Estimated by a model fitted to DFT

ML-predicted HSE06 gives a nearest-neighbor pair of a Na_i interstitial and an As atom occupying a Hf site in monoclinic HfO2 (remark: shallow levels aren't counted) a transition level for +2/0 relative to the VBM of 3.06 eV.

ML-predicted HSE06 gives the Cl_i-Fe_i pair in diamond cubic Si (Fd-3m) (remark: shallow levels aren't counted) an energy of the +1/0 transition above the valence band top of 0.98 eV.

ML-HSE06 gives Na on the Si site paired with Sn on the Si site in α-quartz SiO2 an energy lowering upon pairing, Na_Si(-1) + Sn_Si(0) → Na_Si–Sn_Si(-1) of 1.01 eV.

surrogate HSE06 gives the Bi-on-C substitution adjacent to the S-on-Si substitution in 4H-SiC a defect-pair binding energy for Bi_C(-1) + S_Si(0) → Bi_C–S_Si(-1) of 1.69 eV.

ML-HSE06 predicts that Fe at an Al site next to an Y_Al substitution in wurtzite AlN has a binding energy (positive if they attract) (Fe_Al(+1) + Y_Al(0) → Fe_Al–Y_Al(+1)) of 0.23 eV.

ML-estimated DFT-HSE06 predicts that calcium incorporated on the gallium sublattice adjacent to interstitial vanadium in β-gallium sesquioxide (C2/m, no. 12) (remark: shallow levels aren't counted) has a (+/0) thermodynamic transition level below the conduction band edge of 0.64 eV.

estimated HSE06 predicts that the O monovacancy immediately neighbouring S on the O sublattice in α-Al2O3 (R-3c) (remark: shallow levels aren't counted) has a location of ε(-1/-2) above the valence band edge of 7.68 eV.

ML-predicted r2SCAN predicts that the As interstitial in the -1 charge state in ZrO2 (P42/nmc) (tetragonal) has a migration barrier of 0.88 eV.

ML-estimated r2SCAN predicts that the Ag interstitial, q = +2 in wurtzite GaN has a diffusion barrier of 0.85 eV.

surrogate HSE06 gives Mn at a site normally held by Zr and S substituting for O on neighbouring sites in HfZrO4 (Pc) (an ordered alloy) (remark: shallow levels aren't counted) a -1/-2 level below the conduction band minimum of 2.5 eV.

ML-HSE06 predicts that Ag at a site normally held by Ge paired with Ga occupying one Ge site at nearest-neighbour distance in diamond-cubic Ge has a complex binding energy, Ag_Ge(0) + Ga_Ge(-1) + h⁺ → Ag_Ge–Ga_Ge(0) of 0.55 eV.

estimated HSE06 gives B on Ge's site next to Be on Ge's site in zinc-blende SiGe (an ordered alloy) a complex binding energy with E_F at the valence band's top of -0.7 eV.